# Predictions of a model fitted to DFT for materials that may not exist

We ran ML-r²SCAN with HSE06 band edges on Nb vacancy in InNbO4 (space group I41/a) (remark: further charges may be stable) and found that its transition level above valence band (0/-1) is 2.05 eV.

When antisite Ag on the Ga sublattice in hexagonal AgAuGa2O4 (space group P-6m2) is calculated with ML-r²SCAN with HSE06 band edges (remark: further charges may be stable), the transition level above valence band (0/-1) is 0.65 eV.

When Sb on Se's site in CaIn2Se4 (space group Fddd) is calculated with ML-r²SCAN+rVV10 with HSE06 band edges (remark: further charges may be stable), the transition level above valence band (0/-1) is 1.26 eV.

When Ag vacancy in Ag2MgGeSe4 (space group I-42m) is calculated with ML-r²SCAN+rVV10 with HSE06 band edges (remark: further charges may be stable), the transition level above valence band (0/-1) is 0.08 eV.

We ran ML-HSE on a vanadium-on-Ta substitution in hexagonal perovskite Ba5Ta4O15 (remark: further charges may be stable) and found that its transition level above valence band (0/-1) is 3.26 eV.

We ran ML-HSE on a Ta-on-W substitution in rhombohedral Na3Ag3W2O6F6 (space group R-3) (remark: further charges may be stable) and found that its transition level above valence band (0/-1) is 0.85 eV.

When antisite Ga on the Ni sublattice in orthorhombic NiGa2Se4 (space group Fmm2) is calculated with ML-r²SCAN with HSE06 band edges (remark: further charges may be stable), the transition level above valence band (0/-1) is 1.50 eV.

When N on O's site in Mg2V2O7 (space group P21/c) is calculated with ML-HSE (remark: further charges may be stable), the transition level above valence band (0/-1) is 2.49 eV.

When Li on Sr's site in SrSeO3 (space group P21/m) is calculated with ML-r²SCAN with HSE06 band edges (remark: further charges may be stable), the transition level above valence band (0/-1) is 1.22 eV.

When As vacancy in Ba3Sn2As4 (space group C2/c) is calculated with ML-r²SCAN with HSE06 band edges (remark: further charges may be stable), the transition level above valence band (0/-1) is 1.02 eV.

When an O-on-F substitution in monoclinic K2SrCdF6 (space group P21/c) is calculated with ML-r²SCAN with HSE06 band edges (remark: further charges may be stable), the transition level above valence band (0/-1) is 3.72 eV.

When Co on Hg's site in Ag2HgGeTe2S2 (space group C2) is calculated with ML-HSE (remark: further charges may be stable), the transition level above valence band (0/-1) is 0.91 eV.